## PbYAgS$_{3}$ [C2/m], vacancy on the S sublattice
ML-r2SCAN with HSE06 band edges results
remark: further charges may be stable
ε(0/-) − E$_{v}$: 1.53 eV

## CaB$_{2}$C$_{2}$ [I4/mcm], Li at the Ca position
ML-DFT-HSE06 results
remark: further charges may be stable
ε(0/-) − E$_{v}$: 0.00 eV

## Li3AsO4 [I-43m], C on O's site
ML-r2SCAN with HSE06 band edges results
remark: further charges may be stable
ε(0/-) − E$_{v}$: 4.36 eV

## zinc silicon arsenide [I-42d], vacancy on the As sublattice
ML-r2SCAN with HSE06 band edges results
remark: further charges may be stable
ε(0/-) − E$_{v}$: 0.61 eV

## ordered Hf$_{0.5}$Zr$_{0.5}$Si$_{0.5}$Ge$_{0.5}$O$_{4}$ [I4$_{1}$/a], In at the O position
ML-DFT-HSE06 results
remark: further charges may be stable
ε(0/-) − E$_{v}$: 4.27 eV

## BaMg$_{2}$Cd$_{2}$Te$_{5}$ [P-4m2], N at the Te position
ML-r2SCAN with HSE06 band edges results
remark: further charges may be stable
ε(0/-) − E$_{v}$: 0.21 eV

## Bi3SbO7 [P-1], Si on Sb's site
ML-DFT-HSE06 results
remark: further charges may be stable
ε(0/-) − E$_{v}$: 0.61 eV

## calcium metavanadate [C2/m], Cu at the vanadium position
ML-DFT-HSE06 results
remark: further charges may be stable
ε(0/-) − E$_{v}$: 2.27 eV

## Y$_{3}$BiO$_{6}$ [R-3], F at the O position
ML-DFT-HSE06 results
remark: further charges may be stable
ε(0/-) − E$_{v}$: 2.80 eV

## zirconia [P2$_{1}$/c], N at the O position
ML-DFT-r2SCAN results
remark: further charges may be stable
ε(0/-) − E$_{v}$: 1.93 eV

## chalcopyrite CdSiSb$_{2}$, P at the Si position
ML-DD-RSH-CAM results
remark: further charges may be stable
ε(0/-) − E$_{v}$: 0.84 eV

## lutetium tantalate [P2/c], Rh at the Ta position
ML-r2SCAN with HSE06 band edges results
remark: further charges may be stable
ε(0/-) − E$_{v}$: 2.04 eV

## Fr$_{2}$SeO$_{3}$ [P-3m1], In at the Fr position
ML-DD-RSH-CAM results
remark: further charges may be stable
ε(0/-) − E$_{v}$: 5.26 eV

## MgGeNP [Cc], vacancy on the P sublattice
ML-DD-RSH-CAM results
remark: further charges may be stable
ε(0/-) − E$_{v}$: 1.76 eV

## PdGeO$_{4}$ [C2/m], Hf at the Pd position
ML-DFT-HSE06 results
remark: further charges may be stable
ε(0/-) − E$_{v}$: 2.94 eV

## BS2 [P21/c], Y on S's site
ML-DD-RSH-CAM results
remark: further charges may be stable
ε(0/-) − E$_{v}$: 3.05 eV

## K2Pd(SCN)4 [P21/c], C on K's site
ML-r2SCAN with HSE06 band edges results
remark: further charges may be stable
ε(0/-) − E$_{v}$: 1.96 eV

## CsAg$_{2}$PSe$_{4}$ [I222], vacancy on the Ag sublattice
ML-DD-RSH-CAM results
remark: further charges may be stable
ε(0/-) − E$_{v}$: 0.16 eV

## MgBe$_{3}$Se$_{4}$ [I-42m], vacancy on the Se sublattice
ML-DD-RSH-CAM results
remark: further charges may be stable
ε(0/-) − E$_{v}$: 3.62 eV

## La$_{3}$SbO$_{3}$ [C2/m], Te at the Sb position
ML-DD-RSH-CAM results
remark: further charges may be stable
ε(0/-) − E$_{v}$: 0.98 eV

## ordered Zn$_{0.75}$Mg$_{0.25}$Te [P-43m], Zn-on-Te antisite defect
ML-DD-RSH-CAM results
remark: further charges may be stable
ε(0/-) − E$_{v}$: 2.02 eV

## Li4ZnAlAs3 [Cm], Zn vacancy
ML-DFT-HSE06 results
remark: further charges may be stable
ε(0/-) − E$_{v}$: 0.04 eV

## RbLiHfS$_{3}$ [Cmcm], Cu at the Li position
ML-r2SCAN with HSE06 band edges results
remark: further charges may be stable
ε(0/-) − E$_{v}$: 2.55 eV

## Y$_{3}$DyO$_{6}$ [R-3], Dy interstitial
ML-r2SCAN with HSE06 band edges results
remark: further charges may be stable; 4f levels left out
ε(0/-) − E$_{v}$: 5.55 eV